Machine-learning estimates, not calculations

| formula | case | method | binding energy with the Fermi level at mid-gap [eV] |
|---|---|---|---|
| 3C-SiC | C atom occupying a Si site paired with a Ge_Si substitution | ML-estimated HSE06 | 0.02 |